Learned estimates of DFT results for known or invented materials (not first-principles results):

When Sr₂LaO₃ (I4/mmm, #139) is calculated with ML-r²SCAN, the room-temperature resistivity is 32.6 μΩ·cm.